Surrogate-model predictions

estimated HSE run on α-Al2O3 (space group R-3c), Be on Al's site next to Sn on Al's site (remark: shallow levels aren't counted) finished: (2+/+) thermodynamic transition level above the valence band edge = 0.48 eV
ML-estimated HSE run on monoclinic HfO2 (space group P21/c), Lu on Hf's site next to Sn on Hf's site (remark: shallow levels aren't counted) finished: (-/3-) thermodynamic transition level above the valence band edge = 4.73 eV